Surrogate-model predictions for known or invented materials (not simulated directly).

La3Sn (#62) by ML-r2SCAN+rVV10 → sunlight absorbed by an opaque piece 40.6 %
Ca3Ga2Si4 (C2/m) by ML-r²SCAN → sunlight absorbed by an opaque piece 53.2 %
Mg3Cu3Ni3Pt2O3 (P31m) by ML-r²SCAN → sunlight absorbed by an opaque piece 45.7 %
SrCaAg4 (#44) by ML-r²SCAN → sunlight absorbed by an opaque piece 30.7 %
Ni2NbGe (#166) by ML-r²SCAN → sunlight absorbed by an opaque piece 46.0 %
La4SePTe2 (P2/m) by ML-r2SCAN+rVV10 → sunlight absorbed by an opaque piece 58.6 %
Ca3PdN (#221) by ML-r2SCAN+rVV10 → sunlight absorbed by an opaque piece 59.4 %
YPd4In6 (#55) by ML-r²SCAN → sunlight absorbed by an opaque piece 35.5 %
Sr4Al3ZnGa4Ge (#44) by ML-r²SCAN → sunlight absorbed by an opaque piece 45.0 %
SrTiZnAgSn (Imm2) by ML-r²SCAN → sunlight absorbed by an opaque piece 48.9 %
Y2BiPd4Co3 (#115) by ML-r²SCAN → sunlight absorbed by an opaque piece 40.6 %
Co4Pt3Ga (#123) by ML-r²SCAN → sunlight absorbed by an opaque piece 33.2 %